According to ML-PBEsol, Ta4ZnFe9Ge3 (P-3m1) has an enthalpy of formation of -0.32 eV/atom.

According to ML-r2SCAN+rVV10 with HSE06 band edges, Bi2Se3 monolayer contacted by Pb(100) (remark: this method failed a lab check) has an electron barrier height of -0.82 eV.

At the ML-r²SCAN level, Ba2Ga5SnPdRh (P-1) shows an enthalpy of formation of -0.60 eV/atom.

At the ML-r²SCAN level, TaMoO (P63/mmc, No. 194) shows an enthalpy of formation of -1.17 eV/atom.

At the ML-r²SCAN level, Sc2Pt4Al3Sn (P-4m2, No. 115) shows a predicted bandgap energy of 0.00 eV.

At the ML-r²SCAN level, a (110)-oriented surface of Ca3MgAl (Cmcm, No. 63) shows a specific surface energy of 0.64 J/m^2.

At the ML-r2SCAN+rVV10 with HSE06 band edges level, CuZn(110) on a LaScO3(100) substrate shows an electron barrier height of 2.46 eV.

According to ML-r²SCAN, Cs2Sc4O7 (P21/c, No. 14) has a high-frequency dielectric constant ε∞ (r2SCAN) of 3.72.

At the ML-r2SCAN+rVV10 level, PbSm2Br8 (C2/m) shows an effective mass (holes) of 1.78 mₑ.

According to ML-HSE06, C13H16N4O4S (P-1, No. 2) has a high-frequency dielectric constant ε∞ of 2.87.

According to ML-BEEF-vdW, on RPBE's structures, the (103) surface of BeMg2Sb2 (I4/mmm) has a H adsorption energy (BEEF-vdW) of 0.32 eV.

According to ML-r²SCAN, CaPt2Zn9 (I41/amd, No. 141) has a shear modulus of 36.2 GPa.